# Machine-learning estimates for real and hypothetical materials (not simulated directly)

Co3Os–amorphous HfO2 interface; ML-DFT (r2SCAN) (remark: a learned potential made the glass; this method failed a lab check); effective workfunction Φ_eff 4.32 eV
crystalline Ta3MoN4–amorphous Al2O3 interface; ML-DFT (r2SCAN) (remark: a learned potential made the glass; this method failed a lab check); effective workfunction Φ_eff 5.09 eV
Pt3W–amorphous HfSiO4 interface, interfacial oxygen 4.5 nm⁻²; ML-DFT (r2SCAN) (remark: a learned potential made the glass; this method failed a lab check); effective workfunction Φ_eff 5.67 eV
CaPb on amorphous Al2O3 with 2 O/nm² between them; ML-DFT (r2SCAN) (remark: a learned potential made the glass; this method failed a lab check); effective workfunction Φ_eff 3.54 eV